Fr2Be3S4 (space group Ibam) / ML-HSE06 hybrid DFT / estimated bandgap: 4.17 eV
Gd4Co7Si2Ni6B3 (space group Pmmm) / ML-r2SCAN meta-GGA / average linear thermal expansion coefficient at room temperature: 10.3 ppm/K
orthorhombic Cu12Y4Ba8O25(011) slab (space group No. 47) / ML-r2SCAN meta-GGA / surface formation energy: 0.98 J/m²
Bi2GeSe4 (space group R-3m) / ML-r2SCAN, over all directions / CBM effective mass: 0.194 m_e
Pd7TeAu4 (space group P1) / ML-r2SCAN meta-GGA / ω_p: 3.49 eV
amorphous (La2O3)0.342(SiO2)0.658 / ML-r2SCAN+rVV10 (remark: a learned potential made the glass) / ρ: 4.71 g/cm³
CdPo2 (space group Cc) / ML-r2SCAN+rVV10 / E_f: -0.14 eV/atom
monoclinic Pd2Sr5 (space group No. 15), neutral V_Pd center, palladium chemical potential at its upper limit / ML-r2SCAN meta-GGA / formation energy E_f: 1.53 eV
Sn2S3(001) deposited on PbTe(100) / ML-r2SCAN+rVV10 (remark: this method failed a lab check) / interface separation energy: 0.29 J/m²
a-Al0.8Sc0.2O1.5 deposited on Si / ML-r2SCAN with hybrid band edges (remark: a learned potential made the glass; this method failed a lab check) / CBO (Al0.8Sc0.2O1.5 − Si): 1.70 eV
In(101)/KCl(001) / ML-r2SCAN+rVV10 with HSE06 band edges / Schottky barrier to the conduction band: 2.68 eV
rhombohedral Zn2Ca2Te3 (space group No. 166) / ML-HSE06 hybrid DFT / estimated bandgap: 1.05 eV